# ML estimates for materials that may not exist

ML-r2SCAN+rVV10 run on film of BaHfN₂ (001) on rock-salt NbN (100) (remark: this method failed a lab check) finished: work of separation per unit area = 0.73 J/m^2
ML-r2SCAN+rVV10 run on film of SrO (100) on TlInSe₂ (100) (remark: this method failed a lab check) finished: work of separation per unit area = 0.30 J/m^2
ML-r2SCAN+rVV10 run on film of Bi₂O₃ (10-1) on Zr₅Te₄ (110) (remark: this method failed a lab check) finished: work of separation per unit area = 1.14 J/m^2
ML-r2SCAN+rVV10 run on film of As₂Te₃ (100) on Co₂FeAl (100) (remark: this method failed a lab check) finished: work of separation per unit area = 2.67 J/m^2
ML-r2SCAN+rVV10 run on film of CaNb₂O₆ (010) on CdTe (110), coincidence cell 2 (remark: this method failed a lab check) finished: work of separation per unit area = 0.35 J/m^2
ML-r2SCAN+rVV10 run on film of TiAl₃ (101) on MoP (0001) (remark: this method failed a lab check) finished: work of separation per unit area = 4.64 J/m^2
ML-r2SCAN+rVV10 run on film of TaSi₂ (10-10) on SrHfO₃ (001), coincidence cell 2 (remark: this method failed a lab check) finished: work of separation per unit area = 2.04 J/m^2
ML-r2SCAN+rVV10 run on Fd-3m Ge(110) on Fm-3m YH2(111) (remark: this method failed a lab check) finished: work of separation per unit area = 1.81 J/m^2
ML-r2SCAN+rVV10 run on film of NbC (100) on Hf₃Si₂ (100) (remark: this method failed a lab check) finished: work of separation per unit area = 2.98 J/m^2
ML-r2SCAN+rVV10 run on Fm-3m K2SiF6(111) on R-3m RbLuS2(0001) (remark: this method failed a lab check) finished: work of separation per unit area = 0.32 J/m^2
ML-r2SCAN+rVV10 run on film of Pd (111) on Bi (01-12), coincidence cell 4 (remark: this method failed a lab check) finished: work of separation per unit area = 2.31 J/m^2
ML-r2SCAN+rVV10 run on film of Hf (10-11) on BaSe₃ (100) (remark: this method failed a lab check) finished: work of separation per unit area = 3.74 J/m^2
ML-r2SCAN+rVV10 run on film of Ti₂Se (010) on Au (100) (remark: this method failed a lab check) finished: work of separation per unit area = 2.98 J/m^2
ML-r2SCAN+rVV10 run on P213 RhSi(110) on F-43m ZnSe(111)A (remark: this method failed a lab check) finished: work of separation per unit area = 0.99 J/m^2
ML-r2SCAN+rVV10 run on Fm-3m ZrO2(111) on R-3m Bi(0001) (remark: this method failed a lab check) finished: work of separation per unit area = 0.36 J/m^2
ML-r2SCAN+rVV10 run on film of AgScO₂ (0001) on CaZn₂P₂ (0001) (remark: this method failed a lab check) finished: work of separation per unit area = 1.55 J/m^2
ML-r2SCAN+rVV10 run on film of LaSn₃ (100) on LaRh₂ (111) (remark: this method failed a lab check) finished: work of separation per unit area = 2.72 J/m^2
ML-r2SCAN+rVV10 run on film of FeCo (110) on Cs₂ZrCl₆ (110) (remark: this method failed a lab check) finished: work of separation per unit area = 0.44 J/m^2
ML-r2SCAN+rVV10 run on film of TaIr₃ (110) on Ta₂O₅ (100) (remark: this method failed a lab check) finished: work of separation per unit area = 2.11 J/m^2
ML-r2SCAN+rVV10 run on Pna21 BiInO3(100) on Pcca BiGaO3(001) (remark: this method failed a lab check) finished: work of separation per unit area = 1.64 J/m^2
ML-r2SCAN+rVV10 run on film of Nb₂AlC (0001) on InP (110) (remark: this method failed a lab check) finished: work of separation per unit area = 3.09 J/m^2
ML-r2SCAN+rVV10 run on Fm-3m Al(110) on Pnma YScO3(001) (remark: this method failed a lab check) finished: work of separation per unit area = 1.68 J/m^2
ML-r2SCAN+rVV10 run on film of Bi₂TeO₆ (110) on 4H SiC (10-10) (remark: this method failed a lab check) finished: work of separation per unit area = 3.41 J/m^2
ML-r2SCAN+rVV10 run on I-42d CuAlS2(101) on Pnma LaFeO3(100) (remark: this method failed a lab check) finished: work of separation per unit area = 1.54 J/m^2